Estimates from a network trained on simulations (not simulated directly).

We ran ML-r²SCAN on Mo3Ti/a-HfO2 (remark: a learned potential made the glass; this method failed a lab check) and found that its effective work function is 3.78 eV.

We ran ML-r2SCAN+rVV10 with HSE06 band edges on Fm-3m KF(100) on Cmcm InPO4(011) and found that its valence offset (film less substrate) is -0.70 eV.

We ran ML-r2SCAN+rVV10 on the (310) surface plane of ordered Mg0.8Cd0.2S in I4/m and found that its ionization potential is 5.50 eV.

When Al2C6O12Si9 in P-1 is calculated with ML-r2SCAN and r2SCAN+rVV10, the static dielectric constant is 5.38.

When amorphous Si78Y18La4 oxynitride with 28% N is calculated with ML-r²SCAN (remark: a learned potential made the glass), the formation energy is -2.51 eV/atom.

When the (011) surface plane of IrRh2Sr2 in Immm is calculated with ML-r²SCAN, the work function is 2.57 eV.

When GeO2Sn2 in Immm is calculated with ML-r²SCAN, the formation energy is -0.92 eV per atom.

We ran ML-r2SCAN+D3 on amorphous Sb21As19Te60 (remark: a learned potential made the glass) and found that its formation energy is 0.06 eV/atom.

When CNi4Sr in P6/mmm is calculated with ML-r²SCAN, the plasma frequency is 2.65 eV.

When the (10-10) surface plane of Ir2Se in P63/mmc is calculated with ML-r²SCAN, the work function is 5.05 eV.

We ran ML-RPBE on the (001) surface plane of B2Mg2NiRh5 in Pnma and found that its adsorption energy of N by RPBE is -0.28 eV.

When Co3Mn2Ni4SiZr6 in P-62m is calculated with ML-GGA-PBEsol, the bulk modulus is 175 GPa.

We ran ML-r²SCAN on HScSn in Pnma and found that its bulk modulus is 69 GPa.

We ran ML-r2SCAN+rVV10, quasi-harmonic to first order on Cs7GeP24RbSn7 in P-4m2 and found that its mean linear thermal expansion at 300 K by r2SCAN is 16.5 10⁻⁶/K.

We ran ML-r²SCAN on Ga9Ge2Hf3Pb3 in Cm and found that its estimated band gap is 0.00 eV.

When AlAs7CdSe10 in P3m1 is calculated with ML-r²SCAN, the hole mass is 0.81 m_e.

We ran ML-r2SCAN+rVV10 on the single-layer ZrS3/Mo(110) interface and found that its unrelaxed work of separation is 4.97 J/m².

We ran ML-HSE on F6IrLa in P-31c and found that its estimated band gap is 4.61 eV.

We ran ML-r²SCAN on the PdPb2–AlN(0001) interface and found that its interface energy is 2.00 J/m².

When P3121 BeF2(10-10) on F-43m ScAuSn(110) is calculated with ML-r2SCAN+rVV10 (remark: this method failed a lab check), the work of separation is 1.23 J/m².

When migration of the barium vacancy in AsBaRh in P-6m2 (path: the easiest) is calculated with ML-r2SCAN+rVV10 on a learned potential's paths, the migration barrier is 1.19 eV.

When a neutral vacancy on the nitrogen sublattice in MgNPS2 in Cmc21 (N-rich) is calculated with ML-r²SCAN, the formation energy is 2.93 eV.

We ran ML-r²SCAN on amorphous 71SiO2–14.8La2O3–11.6Ta2O5–2.6Al2O3 (mol%) (remark: a learned potential made the glass) and found that its formation energy is -3.12 eV/atom.

We ran ML-r2SCAN+rVV10 on amorphous Hf0.73Zr0.16Si0.11O1.825N0.117 (remark: a learned potential made the glass) and found that its formation energy is -3.50 eV/atom.

When perovskite CrInO3 is calculated with ML-r2SCAN+U (remark: without LO-TO splitting), the highest zone-center phonon frequency is 700 cm⁻¹.

When AsLiOPa in P4/nmm is calculated with ML-HSE06 with spin-orbit coupling where it matters, averaged at 300 K, the mean hole mass in HSE06 is 1.93 mₑ.

When the (201) surface plane of AlBSe2Ti8 in P4/nbm is calculated with ML-r²SCAN, the surface energy is 1.77 J/m².

We ran ML-HSE on C3H2N6O2 in P212121 and found that its estimated band gap is 4.29 eV.

When the (100) surface plane of Br5Mg2Rb in I4/mcm (from the bulk band edges) is calculated with ML-r2SCAN+rVV10, the ionization potential is 7.07 eV.

When amorphous As39La32Ta16Sc13 oxynitride with 6% N is calculated with an ML model of a learned potential, the density is 5.46 g/cm³.

We ran ML-r2SCAN+rVV10 on amorphous Hf0.92Zr0.08O0.8N0.8 (remark: a learned potential made the glass) and found that its Young's modulus is 166 GPa.

When Ag5AuZn6 in Immm is calculated with ML-r²SCAN, the plasma frequency is 8.49 eV.